Estimates, from a fitted model

For each compound: ML-estimated lattice constant a [Å]; ML-estimated incompressibility [GPa]
KAlHC₃O₄ (P2₁3, #198) | 9.84, 31.8
W₀.₆₉Mo₀.₃₁B₂ (P6₃/mmc, #194) | 3.074, 322
K₂Li₀.₉Rb₀.₁GaH₆ (Fm3̄m, #225) | 8.54, 22.1
MnPH (P6₃/mmc, #194) | 3.691, 42.3
Fe₂W₂O (Fd3̄m, #227) | 7.41, 264
Cr₀.₇Re₀.₃O₂ (P4₂/mnm, #136) | 4.434, 217
LaBi₂O₄F (P4/mmm, #123) | 3.922, 84
RbTlSe₂ (R3̄m, #166) | 7.96, 20.3
KCuBr₃ (P6₅22, #179) | 7.80, 15.4
LaAg₂Sn₂ (I4/mmm, #139) | 4.578, 69
K₃Er₂Br₉ (R3̄c, #167) | 9.67, 15.4
NdNiGe (I4₁md, #109) | 4.257, 107
FePRu (P6̄2m, #189) | 6.169, 219
LiCoC4N4 (P-43m) | 6.78, 32.1
LiYIn₄ (P6̄m2, #187) | 4.954, 52
KMgFeO₃ (P2₁3, #198) | 5.579, 68